Estimates from a network trained on simulations (not simulated directly)

an ML model of the study of a defect (r2SCAN+rVV10, against HSE06's band edges) run on Ge₂P₂Se₅ [P-3m1], interstitial hydrogen (Hᵢ) (remark: further charges may be stable) finished: defect formation enthalpy at mid-gap E_F under the growth conditions most favourable to the defect = 1.0 eV
an ML model of the study of a defect (r2SCAN+rVV10, against HSE06's band edges) run on GaAl₅Sb₄As₂ [P-4m2], interstitial hydrogen (Hᵢ) (remark: further charges may be stable) finished: defect formation enthalpy at mid-gap E_F under the growth conditions most favourable to the defect = 1.5 eV
an ML model of the study of a defect (r2SCAN, against HSE06's band edges) run on ZnTeO4 [P2/c], Li on Zn's site (remark: further charges may be stable) finished: defect formation enthalpy at mid-gap E_F under the growth conditions most favourable to the defect = 1.3 eV
ML-r2SCAN with HSE06 band edges run on ZnSc₂S₄ [Fd-3m], scandium self-interstitial (Scᵢ), in the growth environment that most promotes this defect (remark: further charges may be stable) finished: formation energy ΔE_f with the Fermi level at the center of the bandgap = -0.7 eV
ML-r2SCAN with HSE06 band edges run on Y₂ZnO₄ [Pnma], yttrium monovacancy (VY), in the growth environment that most promotes this defect (remark: further charges may be stable) finished: formation energy ΔE_f with the Fermi level at the center of the bandgap = 2.7 eV
ML-r2SCAN+rVV10 with HSE06 band edges run on MgMoTeO6 [P21212], F on O's site, in the growth that favours it most (remark: further charges may be stable) finished: formation energy ΔE_f with the Fermi level at the center of the bandgap = 0.4 eV
ML-r2SCAN with HSE06 band edges run on K₃LiMgP₁₄ [P1], magnesium monovacancy (VMg), in the growth environment that most promotes this defect (remark: further charges may be stable) finished: formation energy ΔE_f with the Fermi level at the center of the bandgap = 1.3 eV
ML-r2SCAN with HSE06 band edges run on ZrSiO₄ [I4₁/amd], germanium atom occupying a zirconium lattice site (GeZr), in the growth environment that most promotes this defect (remark: further charges may be stable) finished: formation energy ΔE_f with the Fermi level at the center of the bandgap = 2.7 eV
ML-r2SCAN+rVV10 with HSE06 band edges run on Zn4Te3Se [P-43m], O on Se's site, in the growth that favours it most (remark: further charges may be stable) finished: formation energy ΔE_f with the Fermi level at the center of the bandgap = 1.4 eV
ML-r2SCAN+rVV10 with HSE06 band edges run on SiZrS₄ [P-3m1], antisite zirconium on the silicon sublattice (ZrSi), in the growth environment that most promotes this defect (remark: further charges may be stable) finished: formation energy ΔE_f with the Fermi level at the center of the bandgap = 0.4 eV
ML-r2SCAN with HSE06 band edges run on GdSbO₄ [I4₁/a], oxygen monovacancy (VO), in the growth environment that most promotes this defect (remark: further charges may be stable) finished: formation energy ΔE_f with the Fermi level at the center of the bandgap = 0.8 eV
ML-r2SCAN with HSE06 band edges run on Li₃P₇ [P2₁2₁2₁], oxygen atom occupying a phosphorus lattice site (OP), in the growth environment that most promotes this defect (remark: further charges may be stable) finished: formation energy ΔE_f with the Fermi level at the center of the bandgap = 2.4 eV
an ML model of the study of a defect (r2SCAN+rVV10, against HSE06's band edges, with one trapped carrier's self-interaction removed) run on N₃S₃F₃ [R-3], chlorine atom occupying a fluorine lattice site (ClF) (remark: further charges may be stable) finished: defect formation enthalpy at mid-gap E_F under the growth conditions most favourable to the defect = 0.4 eV
ML-r2SCAN with HSE06 band edges run on CaLi₂Se₂ [Pnma], antisite calcium on the lithium sublattice (CaLi), in the growth environment that most promotes this defect (remark: further charges may be stable) finished: formation energy ΔE_f with the Fermi level at the center of the bandgap = 0.5 eV
ML-r2SCAN with HSE06 band edges run on MgBeSn₂P₄ [I-4], iodine atom occupying a beryllium lattice site (IBe), in the growth environment that most promotes this defect (remark: further charges may be stable) finished: formation energy ΔE_f with the Fermi level at the center of the bandgap = 2.9 eV
ML-r2SCAN with HSE06 band edges run on ScYCO [P6₃mc], lithium atom occupying a scandium lattice site (LiSc), in the growth environment that most promotes this defect (remark: further charges may be stable) finished: formation energy ΔE_f with the Fermi level at the center of the bandgap = 2.0 eV
ML-r2SCAN+rVV10 with HSE06 band edges run on ThNBr [P4/nmm], neodymium atom occupying a thorium lattice site (NdTh), in the growth environment that most promotes this defect (remark: further charges may be stable) finished: formation energy ΔE_f with the Fermi level at the center of the bandgap = 0.3 eV
ML-r2SCAN with HSE06 band edges run on TiGeO₄ [Cmmm], niobium atom occupying a titanium lattice site (NbTi), in the growth environment that most promotes this defect (remark: further charges may be stable) finished: formation energy ΔE_f with the Fermi level at the center of the bandgap = -0.4 eV
ML-r2SCAN with HSE06 band edges run on Al₂TiO₅ [Cmcm], fluorine atom occupying an oxygen lattice site (FO), in the growth environment that most promotes this defect (remark: further charges may be stable) finished: formation energy ΔE_f with the Fermi level at the center of the bandgap = -0.8 eV
ML-r2SCAN with HSE06 band edges run on SbB₃O₆ [C2], beryllium atom occupying a boron lattice site (BeB), in the growth environment that most promotes this defect (remark: further charges may be stable) finished: formation energy ΔE_f with the Fermi level at the center of the bandgap = 0.4 eV
ML-r2SCAN with HSE06 band edges run on Ba₂Sn [Pnma], tin self-interstitial (Snᵢ), in the growth environment that most promotes this defect (remark: further charges may be stable) finished: formation energy ΔE_f with the Fermi level at the center of the bandgap = 1.6 eV
ML-r2SCAN with HSE06 band edges run on CaB₉N [R-3m], calcium monovacancy (VCa), in the growth environment that most promotes this defect (remark: further charges may be stable) finished: formation energy ΔE_f with the Fermi level at the center of the bandgap = 0.8 eV
ML-r2SCAN with HSE06 band edges run on Ruddlesden-Popper K₃Zn₂F₇, aluminum atom occupying a zinc lattice site (AlZn), in the growth environment that most promotes this defect (remark: further charges may be stable) finished: formation energy ΔE_f with the Fermi level at the center of the bandgap = -0.6 eV
ML-r2SCAN with HSE06 band edges run on Ca2LaReO4(PO4)2 [I41/amd], interstitial O, in the growth that favours it most (remark: further charges may be stable) finished: formation energy ΔE_f with the Fermi level at the center of the bandgap = 2.7 eV